All results below come from a machine-learned surrogate that estimates what the named method would give; none is a calculation or measurement. Some random noise has been added.

The relaxed separation work (lower of the values for leaving the impurity on the film or on the substrate) for the Pb(001)/LiNbO3(11-20) (lithium niobate structure) interface with O at a coverage of 0.86 ML (remark: this method failed a lab check: a work of adhesion's change between two substrates), according to surrogate r2SCAN+rVV10, is 0.6 J/m2.
In the case of the Rh(111)/olivine-type BeAl2O4(100) boundary decorated with H at an areal density of 4.1 nm^-2 (remark: this method failed a lab check: a work of adhesion's change between two substrates), the interfacial work of separation (both surfaces relaxed, impurity retained by the one that binds it more strongly) from surrogate r2SCAN+rVV10 is 1.6 J/m².
If surrogate r2SCAN+rVV10 is used for a layer of Bi(0001) on a substrate of AlN(10-10) (wurtzite structure) with N at a dose of 2.8e14 cm^-2 sandwiched between them (remark: this method failed its lab check), the resulting impurity-modified work of separation is 1.01 J/m².
In the surrogate r2SCAN+rVV10 description of La(001) in contact with wurtzite-type GaN(11-20) across an interface containing an amount of C equivalent to 1/4 ML (remark: this method failed its lab check), the interfacial work of separation is 2.83 J/m2.
For the relaxed adhesion energy (work per area to split the interface, minimized over which surface keeps the impurity) for Ti-ended 211 MAX-type Ti2AlN(0001) covered first with H at a coverage of 3/4 ML and then with Ir(111) (remark: not checked against measurements), the surrogate r2SCAN value is 2.2 J/m2.
With the surrogate r2SCAN+rVV10 functional, the work of separation (relaxed separated slabs minus the joined interface, per unit area, with the impurity on its preferred side) for K(110) bonded to rhombohedral perovskite-type LaAlO3(11-20) with 10.7 atoms/nm² of P in between (remark: this method failed a lab check: a work of adhesion's change between two substrates) works out to 0.3 J/m2.
The value we adopt for the surrogate r2SCAN interfacial work of separation of the Na(110)/fluorite-type SrF2(111) junction incorporating H at 7.0 atoms per nm² (remark: not checked against measurements) is about 0.67 J/m2.
The surrogate r2SCAN+rVV10 data give the separation energy per unit area (after relaxation, impurity kept on the side that minimizes the energy) for the Pt(111)/B-ended TiB2(0001) (aluminium diboride structure) interface with 1/4 ML of F (remark: this method has passed no lab check, and failed one on pairs that react) as 1.9 J/m2.
Our surrogate r2SCAN estimate of the work of separation after relaxation for the Ni(111)/RuO2(100) (rutile structure) boundary decorated with F at a coverage of 1/3 ML (remark: not checked against measurements) is about 1.8 J/m².
Applied to Au(001)/α-MoB-type WB(112) with F at 9.1 atoms per nm² between film and substrate (remark: this method has passed no lab check, and failed one on pairs that react), surrogate r2SCAN+rVV10 gives the interfacial work of separation (both surfaces relaxed, impurity retained by the one that binds it more strongly) as 0.72 J/m2.
Entry for Si3N4(10-10) (β-silicon nitride structure) covered first with Zr at a dose of 6.8e14 cm^-2 and then with Al(111) (remark: not checked against measurements): surrogate r2SCAN work of separation (relaxed separated slabs minus the joined interface, per unit area, with the impurity on its preferred side) = about 3.12 J/m².
For rock salt-type TiN(110) coated with Ag(001), with 1.1e15 atoms/cm² of H at the boundary (remark: this method has passed no lab check, and failed one on pairs that react), the work of adhesion (energy per area to part the interface into relaxed surfaces, leaving the impurity where the energy is lower) expected from surrogate r2SCAN+rVV10 is 1.30 J/m2.
Surrogate r2SCAN+rVV10 relaxed work of adhesion for BaO-ended BaTiO3(001) (cubic perovskite structure) coated with Fe(110), with a sheet density of 2.1e14 F atoms per cm² at the boundary (remark: this method failed a lab check: a work of adhesion's change between two substrates): about 0.4 J/m2.
Question: For Ga(010) on polar orthorhombic hafnia-type ZrO2(110) with 5.4e14 S atoms per square centimetre where the two meet (remark: not checked against measurements), what is the relaxed interfacial work of separation in surrogate r2SCAN? Answer: about 1.07 J/m².
